Estimates, from a fitted model

Re: ML-estimated longitudinal sound velocity of TiN0.8556Si0.0744
It's 9 km s⁻¹.